Surrogate-model predictions

- Ga(111) (Cmce)/RbLuS2(10-14) (R-3m) stack: ML-estimated r2SCAN+rVV10 (remark: this method failed a lab check: work of separation) interface separation energy 0.6 J/m2
- ZrGe(001) (Pnma)/Ta(110) (Im-3m) stack: ML-estimated r2SCAN+rVV10 interface separation energy 3.7 J/m2